A fitted model's guesses for known or invented materials.

| Compound | Symmetry | Theory | Remark | Result |
|---|---|---|---|---|
| Cs2Hf(NO3)6 | P2_1 | ML-r2SCAN | - | ion-clamped dielectric constant 2.40 |
| double-layer InSe2 | - | ML-r2SCAN+rVV10 | this method failed a lab check | W_sep 0.302 J/m^2 |